Surrogate-model predictions for known or invented materials (not calculations)

Task: estimate the ML-r2SCAN+rVV10 result for monolayer MoSe2 on ZrN(100).
Answer: unrelaxed separation energy per unit area 1.13 J/m^2

Task: estimate the ML-r2SCAN+rVV10 result for the PtTe$_{2}$ monolayer/PdTe$_{2}$ interface.
Answer: unrelaxed separation energy per unit area 0.43 J/m^2

Q: What does ML-r2SCAN+rVV10 give for the BiOI monolayer/Os (0001) interface?
A: The unrelaxed separation energy per unit area is 0.67 J/m^2.

Q: What does ML-r2SCAN+rVV10 give for the HfS$_{2}$ monolayer/NiAl (110) interface?
A: The unrelaxed separation energy per unit area is 0.57 J/m^2.

Q: What does ML-r2SCAN+rVV10 give for monolayer PbI2 on HfTe2?
A: The unrelaxed separation energy per unit area is 0.20 J/m^2.

Task: estimate the ML-r2SCAN+rVV10 result for the PtS$_{2}$ monolayer/Ta (110) interface.
Answer: unrelaxed separation energy per unit area 5.37 J/m^2

Task: estimate the ML-r2SCAN+rVV10 result for the BiOI monolayer/Ti (0001) interface.
Answer: unrelaxed separation energy per unit area 1.22 J/m^2

Task: estimate the ML-r2SCAN+rVV10 result for the α-In$_{2}$Se$_{3}$ monolayer (octahedral In down)/HfSiS interface.
Answer: unrelaxed separation energy per unit area 0.33 J/m^2

Task: estimate the ML-r2SCAN+rVV10 result for the α-In$_{2}$Se$_{3}$ monolayer (octahedral In down)/Cu (100) interface.
Answer: unrelaxed separation energy per unit area 1.58 J/m^2

Q: What does ML-r2SCAN+rVV10 give for the ZrS$_{3}$ monolayer/Ru (0001) interface?
A: The unrelaxed separation energy per unit area is 2.99 J/m^2.

Task: estimate the ML-r2SCAN+rVV10 result for the phosphorene monolayer/Os (0001) interface.
Answer: unrelaxed separation energy per unit area 3.72 J/m^2

Q: What does ML-r2SCAN+rVV10 give for the WSSe monolayer (Se side down)/Ir (110) interface?
A: The unrelaxed separation energy per unit area is 1.52 J/m^2.

Q: What does ML-r2SCAN+rVV10 give for the PdSe$_{2}$ monolayer/Cu$_{3}$Au (111) interface?
A: The unrelaxed separation energy per unit area is 1.46 J/m^2.

Q: What does ML-r2SCAN+rVV10 give for the GaSe monolayer/Hf (0001) interface?
A: The unrelaxed separation energy per unit area is 4.26 J/m^2.

Task: estimate the ML-r2SCAN+rVV10 result for the GaSe monolayer/VTe$_{2}$ interface.
Answer: unrelaxed separation energy per unit area 0.25 J/m^2

Task: estimate the ML-r2SCAN+rVV10 result for the HfS$_{2}$ monolayer/Td-WTe$_{2}$ interface.
Answer: unrelaxed separation energy per unit area 0.25 J/m^2